crystal, space group, case, theory, remark, result
B2 ScCo, -, (110) facet, ML-RPBE, -, ΔE_OH* (RPBE) -1.75 eV
DyAgOS, #2, -, ML-r²SCAN, -, electronic contribution to the dielectric constant 6.02
ScZrPd₂, #123, (101) facet, ML-RPBE, -, ΔE_OH* (RPBE) -1.86 eV
Os(0001) deposited on ThO₂(111) (fluorite structure), -, -, ML-r2SCAN+rVV10, this method failed a lab check, ideal work of separation 1.35 J m⁻²
La₄Ce₅Pm₉Dy₃Ag, #123, -, ML-r²SCAN, -, formation enthalpy 0.00 eV atom⁻¹
SrSn0.25Ti0.75O3/Ba0.5Ca0.5Sn0.75Ti0.25O3 on La0.5Y0.5ScO3(001), -, -, an ML model of a dielectric-dependent hybrid+SOC, this method failed a lab check, CBO (Ba₀.₅Ca₀.₅Sn₀.₇₅Ti₀.₂₅O₃ − SrSn₀.₂₅Ti₀.₇₅O₃) 0.76 eV
LiBeN, P21/c, Co on Li's site, ML-r2SCAN with HSE06 band edges, further charges may be stable, E(0/−) - E_VBM 3.58 eV
C2SnMoO6, P21/c, -, ML-r²SCAN, -, effective hole mass 3.8 m₀
SrF₂(111) (Fm3̄m)/MgNb₂O₆(110) (Pbcn) interface, -, -, ML-r2SCAN+rVV10, this method failed a lab check, ideal work of separation 0.86 J m⁻²
Sr3ScP2S10, Pna21, -, ML-HSE06, -, electronic contribution to the dielectric constant 4.73
AgCd₄O₄, #87, -, ML-r²SCAN, -, formation enthalpy -0.90 eV atom⁻¹
amorphous Ge₄₅Ag₃₀As₂₅, -, -, ML-r2SCAN+rVV10, a learned potential made the glass, elastic modulus 56 GPa
Ba₁₀Tl₂In₃Ag₁₀, #191, -, ML-r²SCAN, -, predicted E_g 0.00 eV
Y3SnTe2, Immm, (105) surface, ML-r2SCAN+rVV10, -, work function 3.26 eV
CdPt₃O₈, #186, -, ML-HSE06, -, predicted E_g 0.12 eV
NaCa₃TaO₆, #36, -, ML-r²SCAN, -, electronic contribution to the dielectric constant 3.53
Sm2Ni5Ga2, R-3m, (0001) surface, ML-r²SCAN, -, γ_surf 1.42 J m⁻²
Y5Ga2Si2, Cmce, (111) surface, ML-r²SCAN, -, γ_surf 1.20 J m⁻²
ZnAlSnP₃, #9, -, ML-r2SCAN+rVV10, -, formation enthalpy -0.42 eV atom⁻¹
Zn2SeS, R3m, -, ML-r²SCAN, -, effective hole mass 0.70 m₀
Ta(110) deposited on In₂O₃(112̄0) (corundum structure), -, -, ML-r2SCAN+rVV10 with HSE06 band edges, -, Schottky barrier height for electrons -0.71 eV
RbAsF₆, #148, "(112̄0) facet, from the bulk band edges", ML-HSE06, -, valence band maximum below the vacuum level 11.20 eV
KPa₃O₈, #166, -, ML-GGA-PBEsol, -, G 53 GPa
Na5LiB6O12, C2, -, ML-r²SCAN, -, G 25.1 GPa
TiP₂O₇, #15, (100) facet, ML-RPBE, -, DFT (RPBE) adsorption energy for H* 0.11 eV
Sc4Ir2Pd, I4/mmm, -, ML-r²SCAN, -, formation enthalpy -0.92 eV atom⁻¹
amorphous S₄₇Te₃₁Ge₁₂Ga₁₀, -, -, an ML model of a learned potential, -, density ρ 3.94 g/cc
β-(Al₀.₇₅Ga₀.₂₅)₂O₃/β-(In₀.₁₂₅Ga₀.₈₇₅)₂O₃ interface (substrate: β-Al₀.₂₅Ga₁.₇₅O₃(001)), -, -, an ML model of a dielectric-dependent hybrid+SOC, this method failed a lab check, VBO (β-Al₁.₅Ga₀.₅O₃ − β-In₀.₂₅Ga₁.₇₅O₃) -0.30 eV
MgAlSi, #107, -, ML-r²SCAN, without LO-TO splitting, ω_max(Γ) 335 cm^-1
HfMo₂ contact on AlSb(110), -, -, ML-r2SCAN with HSE06 band edges, this method failed a lab check, Schottky barrier height for electrons 0.78 eV
amorphous TiO₂-SiO₂-GeO₂-Ta₂O₅ (molar ratio 44.2:35.8:14.7:5.3), -, -, ML-r²SCAN, a learned potential made the glass, low-frequency dielectric constant 10.3